Predictions of a model fitted to DFT (not first-principles results):

Mn2Co3Sc3 (Pmmm, orthorhombic) / ML-r²SCAN / shear modulus G: 61 GPa
ScAu2Cu2Ir2 (R-3m) / ML-r²SCAN / shear modulus G: 50 GPa
Gd3CaMg4 (P-4m2, tetragonal) / ML-r²SCAN / shear modulus G: 22.9 GPa
Ba6Ca2Au (Fm-3m, cubic) / ML-r²SCAN / shear modulus G: 6.1 GPa
LiLuSi2N4 (P63/mmc) / ML-r²SCAN / shear modulus G: 99 GPa
Dy2Ni2In (P4/mbm, tetragonal) / ML-r2SCAN+rVV10 / shear modulus G: 42.0 GPa
Cs4Bi2O5 (C2/m, monoclinic) / ML-r²SCAN / shear modulus G: 9.0 GPa
Ca3Cu2Al2As4 (Immm, orthorhombic) / ML-r²SCAN / shear modulus G: 40.1 GPa